Surrogate-model predictions

Pm-3m ZrRh3 (110)/P63mc AlN (11-20) stack
functional: estimated r²SCAN+rVV10
remark: this method failed a lab check: work of separation
work of separation: 2.49 J/m²

Fm-3m Ir (100)/Fdd2 Ba3P4 (110) stack
functional: estimated r²SCAN+rVV10
remark: this method failed a lab check: work of separation
work of separation: 2.92 J/m²

KTaO3 (110) (cubic perovskite type)/Sr (111) interface
functional: estimated r²SCAN+rVV10
remark: this method failed a lab check: a work of adhesion's change between two substrates
work of separation: 1.15 J/m²

P-62m Pt2Ge (10-11)/I4/mmm Mn2Au (103) stack
functional: estimated r²SCAN+rVV10
work of separation: 3.02 J/m²

Cmcm ScGe2(010) on P21/c Co2Al9(001)
functional: estimated r²SCAN+rVV10
work of separation: 2.92 J/m²

Si-terminated V3Si (111) (A15 type)/Ni (001) interface
functional: estimated r²SCAN+rVV10
remark: this method has passed no lab check, and failed one on pairs that react
work of separation: 4.59 J/m²

V(110) on OsO2(110) (rutile structure)
functional: estimated r²SCAN+rVV10
remark: this method has passed no lab check, and failed one on pairs that react
work of separation: 5.2 J/m²

P6222 NbGe2 (0001)/Pm-3m NdB6 (111) stack
functional: estimated r²SCAN+rVV10
work of separation: 2.2 J/m²